| compound | symmetry | method | remark | result |
|---|---|---|---|---|
| monoclinic C3 Mo2 U2 | C2/m | ML-r²SCAN | - | bulk modulus 182 GPa |
| glassy Hf0.71Ta0.17Zr0.12Ox | - | ML-r²SCAN | a learned potential made the glass | static dielectric constant 19.9 |
| glassy Al0.75Si0.2Y0.05Ox | - | an ML model of a learned potential | - | ρ 2.91 g/cm3 |
| melt-quenched amorphous Co–Ni–Zr–B (53 at.% Co, 20 at.% Ni, 9 at.% Zr and 18 at.% B) | - | ML-r²SCAN | a learned potential made the glass; the modulus is about 15% above a fully relaxed glass's | Young's modulus 156 GPa |